Predictions of a model fitted to DFT (not first-principles results)

With ML-r²SCAN with hybrid band edges, we obtain for amorphous Nb0.9Si0.1O2.45 on Ge (remark: a learned potential made the glass; this method failed a lab check) a CBO (Nb0.9Si0.1O2.45 relative to Ge) of 1.07 eV.

Calculations on cubic tricalcium tungstate(311) surface in Fm-3m, no. 225 with ML-r²SCAN yield a surface energy per unit area of 1.15 J/m².

With ML-r²SCAN, we obtain for La3CoZr2 in Pnma an estimated band gap E_g of 0.00 eV.

With ML-r²SCAN+rVV10, we obtain for S24H28Ir4O14 in P1 a conduction-band effective mass of 3.9 m_0.

With ML-r²SCAN, we obtain for Ca3Ag on amorphous HfSiO4 (remark: a learned potential made the glass) an unrelaxed work of separation of 2.56 J/m².

Calculations on Li on Zn's site in Ba2ZnGe2O7 in P-421m (in the growth that favours it most) with ML-r²SCAN with HSE06 band edges (remark: further charges may be stable) yield a formation energy with the Fermi level at midgap of 0.56 eV.

With ML-r²SCAN+U, we obtain for V2CrGaP4O18 in C2/c an ion-clamped dielectric constant of 3.98.

With ML-r²SCAN+rVV10, we obtain for orthorhombic Rb2SeS2(061) surface in Cmc21, no. 36 a surface energy per unit area of 0.33 J/m².

With ML-r²SCAN, we obtain for orthorhombic Li4Ag2Ge6Ru3S15 in Amm2, no. 38 a static dielectric constant κ of 13.0.

Calculations on orthorhombic Sc3Sb2S(103) surface in Immm, no. 71 with ML-r²SCAN+rVV10 yield a work function of 3.75 eV.

Calculations on the InxAl1−xP (x = 0.375)/Ge1−xSnx (x = 0.09375) interface, (110) orientation, at the in-plane lattice constant of AlAs with ML-HSE06+SOC (remark: this method failed a lab check) yield a valence band step from Ge0.90625Sn0.09375 to In0.375Al0.625P of -1.58 eV.

Calculations on tetragonal Ga4GeSb2Se in I-4, no. 82 (temperature: 300) with ML-r²SCAN yield a r2SCAN-BTE orientationally averaged lattice thermal conductivity at room temperature in the isotopically pure limit of 10.3 W m-1 K-1.

With ML-r²SCAN, we obtain for orthorhombic MnZr2Ba in Amm2, no. 38 an estimated band gap E_g of 0.00 eV.

Calculations on monoclinic Cu2B2Se3S in C2, no. 5 with ML-r²SCAN yield a static dielectric constant κ of 9.6.

Calculations on a N atom occupying an O lattice site (N_O) in monoclinic CuBi2SbO6 in P21/c, no. 14 with ML-HSE06 (remark: further charges may be stable) yield an E(0/-1) - E_VBM of 0.68 eV.

With ML-r²SCAN+rVV10, we obtain for C11H11PaO2 in I-4 an estimated band gap E_g of 2.79 eV.